Estimates for ideal, clean interfaces

surrogate r2SCAN+rVV10 run on Ti (0001)/ReB2 (11−20) interface (remark: this method has passed no lab check, and failed one on pairs that react) finished: work of interfacial separation per unit area = 6.07 J/m^2
surrogate r2SCAN+rVV10 run on La (001)/Mo2N (001) interface (remark: this method has passed no lab check, and failed one on pairs that react) finished: work of interfacial separation per unit area = 2.53 J/m^2
surrogate r2SCAN+rVV10 run on SrPd5 (0001) [P6/mmm] with a TiAl3 (001) [I4/mmm] overlayer finished: interface separation energy = 5.09 J/m^2
surrogate r2SCAN+rVV10 run on I4/mcm Mo5Si3(110) on P63mc CdS(11-20) (remark: this method failed a lab check: work of separation) finished: interface separation energy = 2.02 J/m^2
surrogate r2SCAN+rVV10 run on P63/mmc Co(0001) on I41/amd YSi2(001) finished: interface separation energy = 3.29 J/m^2
surrogate r2SCAN+rVV10 run on PbTiO3 (100) [Pm-3m] with a Cu3TaSe4 (100) [P-43m] overlayer finished: interface separation energy = 0.94 J/m^2
surrogate r2SCAN+rVV10 run on CoF2 (100) [P42/mnm] with a DyH2 (111) [Fm-3m] overlayer (remark: this method failed a lab check: work of separation) finished: interface separation energy = 2.06 J/m^2
surrogate r2SCAN+rVV10 run on P-31m Ta2N(10-10) on Pm-3m Sr3SnO(110) finished: interface separation energy = 1.64 J/m^2
surrogate r2SCAN+rVV10 run on Zr3O (10-11) [R-3c] with a LaRh2 (100) [Fd-3m] overlayer finished: interface separation energy = 4 J/m^2
surrogate r2SCAN+rVV10 run on Cmc21 K2S3(100) on R-3m TlBiS2(0001) finished: interface separation energy = 0.21 J/m^2
surrogate r2SCAN+rVV10 run on Cu3NbS4 (100) [P-43m] with a ZrGe2 (001) [Cmcm] overlayer (remark: this method failed a lab check: work of separation) finished: interface separation energy = 1.29 J/m^2
surrogate r2SCAN+rVV10 run on Zr (0001) [P63/mmc] with a C (0001) [P63/mmc] overlayer finished: interface separation energy = 1.51 J/m^2
surrogate r2SCAN+rVV10 run on Ag (100) [Fm-3m] with a Hf2Si (101) [I4/mcm] overlayer finished: interface separation energy = 2.53 J/m^2
surrogate r2SCAN+rVV10 run on R-3m PdCoO2(01-12) on Fm-3m RbCl(110) (remark: this method failed a lab check: work of separation) finished: interface separation energy = 0.46 J/m^2
surrogate r2SCAN+rVV10 run on Sr(001) on Ti5Si3(10−10) (Mn5Si3 structure) (remark: this method has passed no lab check, and failed one on pairs that react) finished: work of interfacial separation per unit area = 1.74 J/m^2
surrogate r2SCAN+rVV10 run on TaP (103) [I41md] with a CaTi2O4 (001) [Cmcm] overlayer finished: interface separation energy = 1.64 J/m^2